Approximate values: calculated results with some random noise added.

The valence band offset ΔEv (positive if lower in the top layer) for monolayer ZrS3 stacked on monolayer ZrNCl (remark: this method failed a lab check: barrier for holes), according to approximate r²SCAN+rVV10 with HSE06 band edges, is about -0.6 eV.
Modelling the V_{O}–V_{O} pair in cuprite red copper oxide with approximate HSE06, one finds that the association energy (energy cost of separating the pair) for neutral defects is 0.13 eV.
For a system consisting of the S_{N}–Mn_{Ga} pair in wurtzite gallium mononitride, the approximate HSE06 association energy (energy cost of separating the pair) for neutral defects is 2.7 eV.
For a system consisting of In on Ge's site next to In on Ge's site in diamond-cubic Ge (Fd-3m), the approximate HSE06 association energy (energy cost of separating the pair) for neutral defects is about 0.3 eV.
Note on diffusion of Ag-site Pt via Ag vacancies in metallic silver (Fm-3m, fcc): solute-vacancy binding energy (positive when binding is favorable) with approximate r2SCAN is 0.04 eV.
Note on diffusion of interstitial Mg in hafnium(IV) oxide (Pca2_1, polar orthorhombic, q=+2): migration barrier ΔEm in all three dimensions (upper limit) with approximate r2SCAN is 4.1 eV.
The approximate r2SCAN prediction for the work per unit area to separate the interface without relaxation of a film of crystalline MoTa on a-Al2O3, with 4.5 O/nm² at the interface (remark: a learned potential made the glass) is about 2.2 J m-2.
Property: work of interfacial separation; system: CaSnF6(11-20) on a PbS(100) substrate; approximate r²SCAN+rVV10 value: about 0.23 J m-2.
